Estimated by a model fitted to DFT

bcc Li(100)/rock-salt PaN(100) by ML-estimated r2SCAN+rVV10 → work of separation 1.53 J/m²
orthorhombic Nb₃B₄(001)/antiperovskite Na₃OCl(100) by ML-estimated r2SCAN+rVV10 (remark: this method failed a lab check: work of separation) → work of separation 2.12 J/m²
cubic FeNi₃(100)/orthorhombic CaSO₄(010) by ML-estimated r2SCAN+rVV10 (remark: this method failed a lab check: work of separation) → work of separation 0.61 J/m²
R-3c Ba3W2O9(01-12) on Pnma Ca2Si(001) by ML-estimated r2SCAN+rVV10 → work of separation 0.89 J/m²
hexagonal Tb(0001)/orthorhombic V₆Si₅(010) by ML-estimated r2SCAN+rVV10 → work of separation 3.54 J/m²
Ti-terminated Ti₅Si₃(0001) (Mn5Si3 structure) covered by Pd(111) by ML-estimated r2SCAN+rVV10 (remark: this method has passed no lab check, and failed one on pairs that react) → work of separation 4.66 J/m²
fcc Rh(110)/rhombohedral NaYS₂(10-14) by ML-estimated r2SCAN+rVV10 (remark: this method failed a lab check: work of separation) → work of separation 2.12 J/m²
L12 CuAu₃(100)/hexagonal PtSn(10-10) by ML-estimated r2SCAN+rVV10 → work of separation 2.09 J/m²
Fm-3m Pt(110) on Fm-3m ThGe(100) by ML-estimated r2SCAN+rVV10 → work of separation 4.17 J/m²
rhombohedral ZnTiO₃(0001)/hexagonal K₃As(0001) by ML-estimated r2SCAN+rVV10 → work of separation 1.16 J/m²
L12 HfIr₃(100)/cubic TiRu(100) by ML-estimated r2SCAN+rVV10 → work of separation 6.26 J/m²
hexagonal Zn(10-10)/AlB2-type ThNi₂(10-11) by ML-estimated r2SCAN+rVV10 → work of separation 2.35 J/m²
P63/mmc AlTi4N3(0001) on Pm-3m NiAl(110) by ML-estimated r2SCAN+rVV10 → work of separation 4.51 J/m²
P42/mnm MgSb2O6(100) on Pn-3m Ag2O(100) by ML-estimated r2SCAN+rVV10 → work of separation 1.65 J/m²
P63/mmc Os(0001) on R-3 NaBiO3(0001) by ML-estimated r2SCAN+rVV10 (remark: this method failed a lab check: work of separation) → work of separation 3.65 J/m²
fcc Cu(100)/trigonal PtS₂(0001) by ML-estimated r2SCAN+rVV10 (remark: this method failed a lab check: work of separation) → work of separation 1.47 J/m²